Approximate values from a learned model for possibly hypothetical materials:

According to ML-r²SCAN, V6Ni12IrPt in Cmmm has a formation enthalpy of -0.23 eV atom⁻¹. At the ML-r2SCAN+rVV10 level, cubic ScAs(100)/TaN(10-10) [P-6m2], fit 3 (remark: this method failed a lab check) shows a work of separation per unit area of 0.97 J/m². According to ML-HSE06, monoclinic InBCrF6 in C2, monoclinic has an estimated energy gap of 3.74 eV. At the ML-r²SCAN level, Y2Fe2Al3 in C2/m shows a K0 of 82 GPa. At the ML-r2SCAN+rVV10 level, P18H14BrNO2 in P21 shows a formation enthalpy of -0.24 eV atom⁻¹. According to ML-r²SCAN, orthorhombic Sc3ReC4 in Immm, orthorhombic has a room-temperature resistivity of 31.8 μΩ cm. According to ML-r2SCAN+U and HSE06, rhombohedral BiMg2FeO6 in R3, rhombohedral has an electronic part of the relative permittivity (εel) of 4.69. At the ML-HSE06 with spin–orbit coupling level, the ZnxCd1−xS (x = 0.4375)/Al0.75Ga0.25As0.625Sb0.375 heterojunction, (001) orientation, at the in-plane lattice constant of GaAs (remark: this method failed a lab check) shows a CBO (Al0.75Ga0.25As0.625Sb0.375 relative to Zn0.4375Cd0.5625S) of 0.57 eV. According to ML-r²SCAN, P in Al at 900 K has a ΔG_seg (bulk → GB) of -0.56 eV. At the ML-r²SCAN level, tetragonal Nb16In3SnC12 in P4mm, tetragonal shows a room-temperature resistivity of 48 μΩ cm. At the ML-r²SCAN level, triclinic Na2Li4Ti3Cd3O12 in P-1, triclinic shows a K0 of 106 GPa. At the ML-DD-RSH-CAM level, a N-on-S antisite (N_S) in monoclinic Sr(SCN)2 in C2/c, monoclinic (remark: further charges may be stable) shows an E(+/0) - E_VBM of 1.50 eV. According to ML-HSE06 with spin–orbit coupling, the AlxGa1−xAs (x = 0.6875)/AlxGa1−xAs (x = 0.0625) heterojunction, (001) orientation, at the in-plane lattice constant of InP (remark: this method failed a lab check) has a VBO (Al0.6875Ga0.3125As relative to Al0.0625Ga0.9375As) of -0.36 eV. At the ML-r²SCAN level, triclinic YPt2Ge3 in P1, triclinic shows a K0 of 124 GPa. At the ML model of the study of a defect (r2SCAN+rVV10, against HSE06's band edges) level, interstitial H in Pb2Se5 in P1 (remark: further charges may be stable) shows an energy of formation of the defect with the Fermi energy at the gap centre, in the growth limit that favours it of 0.69 eV. At the ML-HSE06 level, monoclinic Al24Fe21Ni2O14 in C2, monoclinic shows an estimated energy gap of 0.00 eV. At the ML-r2SCAN+rVV10 level, orthorhombic PbBi6O12 in Cmc21, orthorhombic (at a temperature of 300 K) shows a lattice thermal conductivity without isotope scattering of 1.14 W/m·K. According to ML-r²SCAN, V2Ti5N3 in R-3m has a formation enthalpy of -1.21 eV atom⁻¹. According to ML-r²SCAN, the Mn3Lu/SiO2 interface (remark: a learned potential made the glass) has an unrelaxed W_sep of 2.35 J/m². At the ML-r²SCAN level, amorphous As7S77Se16 (remark: a learned potential made the glass) shows a static k value of 5.41. According to ML-r2SCAN+rVV10, a-Zn36.6Ti5.1In2.3Ga2.3O53.7 (remark: a learned potential made the glass) has a material density of 5.44 g/cm3. At the ML-r2SCAN+rVV10 level, monoclinic Nb2Se(100)/cubic GaAs(110) (remark: this method failed a lab check) shows a work of separation per unit area of 1.08 J/m². At the ML-r²SCAN level, hexagonal KPdSeF in P63mc, hexagonal shows a hole effective mass of 1.69 mₑ. According to ML-DD-RSH-CAM with spin-orbit coupling, cubic Sc2SnTe4 in Fd-3m, cubic has an estimated energy gap of 0.71 eV. At the ML-r²SCAN level, the CdPt/SiO2 interface (remark: a learned potential made the glass; this method failed a lab check) shows an effective work function of 3.96 eV. According to ML-r²SCAN, the cubic SrO(1 0 0) surface in Fm-3m, cubic has an ionization potential (IP) of 3.77 eV. According to ML-r²SCAN, Hf2Cu2Ag9Pt19 in P-3m1 has an estimated energy gap of 0.00 eV. At the ML-r²SCAN level, cubic MnNiPtAl in F-43m, cubic shows a K0 of 179 GPa. According to ML-HSE06 with spin–orbit coupling, the InAs/In0.5625Al0.1875Ga0.25As heterojunction, (001) orientation, at the in-plane lattice constant of In0.625Al0.375As (remark: this method failed a lab check) has a VBO (InAs relative to In0.5625Al0.1875Ga0.25As) of 0.20 eV. According to ML-r2SCAN+rVV10, triclinic C5H4O2Br4 in P-1, triclinic has a hole effective mass of 4.7 mₑ. At the ML-r²SCAN level, rhombohedral Sr2NiPtO6 in R-3, rhombohedral (remark: without LO-TO splitting) shows a highest optical phonon frequency at Γ of 648 cm^-1. According to ML-r2SCAN with HSE06 band edges, the RhSn2–GaAs(001) interface (remark: this method failed a lab check) has an n-type Schottky barrier height of 0.72 eV.